Machine-learning estimates, not calculations

When a complex of a P_Si substitution and Sc at a Si site in α-quartz SiO2 is calculated with estimated HSE06, the binding energy at E_F = the conduction band's bottom is 0.17 eV.